Output of a DFT surrogate for materials that may not exist (not calculations).

ML-r²SCAN+rVV10 run on InZr4Te8 (R-3m) finished: elastic tensor component C13 = 8 GPa
ML-r2SCAN meta-GGA run on Al6Ru5Zn (Immm, #71) finished: elastic tensor component C13 = 116 GPa
ML-r2SCAN meta-GGA run on Ag7Hf14MgNiRu7 (P4/mmm, #123) finished: elastic tensor component C13 = 110 GPa
ML-r2SCAN meta-GGA run on As6Ca3N8NaP2 (Amm2, #38) finished: elastic tensor component C13 = 33 GPa
ML-r2SCAN meta-GGA run on AlBr2LaO8S2 (P-1, #2) finished: elastic tensor component C13 = 32 GPa
ML-r2SCAN meta-GGA run on GaLuPt (P-62m, #189) finished: elastic tensor component C13 = 111 GPa
ML-r2SCAN meta-GGA run on Ag3Co3Zn2 (Pmmm, #47) finished: elastic tensor component C13 = 107 GPa
ML-r2SCAN meta-GGA run on Al2Cu2PdPtTi2 (P-4m2, #115) finished: elastic tensor component C13 = 161 GPa
ML-r²SCAN+rVV10 run on CaRa5Te6 (C2/m, #12) finished: elastic tensor component C13 = 23 GPa
ML-r²SCAN+rVV10 run on ordered Sr3Sb1.5P0.5 (P21/c, #14) finished: elastic tensor component C13 = 21 GPa
ML-r²SCAN+U run on BaZn3Cd3Sn2F18 (C2) finished: elastic tensor component C13 = 47 GPa
ML-r²SCAN+rVV10 run on BBi3 (C222, #21) finished: elastic tensor component C13 = 20 GPa
ML-r2SCAN meta-GGA run on Eu2Mg17 (P63/mmc, #194) finished: elastic tensor component C13 = 15 GPa
ML-r2SCAN meta-GGA run on GaGe3Pt2Sc2 (P4/mmm, #123) finished: elastic tensor component C13 = 92 GPa
ML-r2SCAN meta-GGA run on LaSc3C2S2 (P3m1) finished: elastic tensor component C13 = 66 GPa
ML-r2SCAN meta-GGA run on HgZn(SCAs)4 (I-4) finished: elastic tensor component C13 = 11 GPa